Task: estimate the ML-r²SCAN with HSE06 band edges result for the Si_N defect in Al3GaN4 (Pmn2_1) (remark: further charges may be stable).
Answer: E(0/−) - E_VBM 2.9 eV

Q: What does ML-DD-RSH-CAM give for Ca on Fr's site in Fr2CaH4 (I4/mmm) (remark: further charges may be stable)?
A: The E(0/−) - E_VBM is 4.9 eV.

Task: estimate the ML-r²SCAN with HSE06 band edges result for F vacancy in ZnIn(BO3)F2 (P-62c) (remark: further charges may be stable).
Answer: E(0/−) - E_VBM 4.3 eV

Q: What does ML-HSE06 hybrid DFT give for Pd vacancy in Rb2Pd3O4 (Fddd) (remark: further charges may be stable)?
A: The E(0/−) - E_VBM is 0.7 eV.

Task: estimate the ML-r²SCAN+rVV10 with HSE06 band edges result for Sb on Se's site in GeCaSe4 (P4/nbm) (remark: further charges may be stable).
Answer: E(0/−) - E_VBM 0.9 eV

Task: estimate the ML-r²SCAN with HSE06 band edges result for the Li_Zn defect in O3SiZn (C2/c) (remark: further charges may be stable).
Answer: E(0/−) - E_VBM 1.6 eV

Q: What does ML-r²SCAN with HSE06 band edges give for the N_O defect in Ba2GaNbO6 (P6_3/mmc) (remark: further charges may be stable)?
A: The E(0/−) - E_VBM is 1.6 eV.

Q: What does ML-r²SCAN with HSE06 band edges give for the Sr_Ba defect in B2Ba2O6Sr (R-3m) (remark: further charges may be stable)?
A: The E(0/−) - E_VBM is 5.2 eV.